# Neural-network predictions for possibly hypothetical materials (not simulated directly)

ML-r²SCAN predicts that a neutral P vacancy in AgPS3 (C2/m) (P-rich) has a formation energy of 2.2 eV.
ML-r²SCAN predicts that Ge3CeO8 (P21/c) has an electronic permittivity by r2SCAN of 4.7.
ML-r2SCAN+rVV10 gives GdO(NO3) (P1) a formation energy of -1.8 eV per atom.
ML-r2SCAN+rVV10 gives the (01-12) surface of BiP (R3m) a surface energy of 0.5 J/m².